According to ML-r2SCAN+rVV10, (ZrO2)0.635(Ta2O5)0.198(HfO2)0.168 glass (remark: a learned potential made the glass) has a Young modulus of 125 GPa. At the ML-DFT-r2SCAN level, orthorhombic LiPa2UO8 (space group F222, no. 22) (remark: without LO-TO splitting) shows a maximum zone-center phonon frequency (no LO-TO splitting) of 704 cm-1. At the ML-DFT-r2SCAN level, (Al2O3)0.449(SiO2)0.348(TiO2)0.203 glass (remark: a learned potential made the glass) shows a dielectric constant κ (static) of 8.5. At the ML-r2SCAN0 level, cubic ZnGd2O4 (space group Fd-3m, no. 227) (remark: without LO-TO splitting) shows a maximum zone-center phonon frequency (no LO-TO splitting) of 593 cm-1.